{"formula": "SrCrCoPdP3", "sg": "P2_1/m", "xc": "ML-r2SCAN+rVV10", "predicted bandgap [eV]": 0.0}
{"formula": "SrCo2(AsO4)2", "sg": "P-3", "xc": "ML-r2SCAN+U", "bulk modulus B0 [GPa]": 72}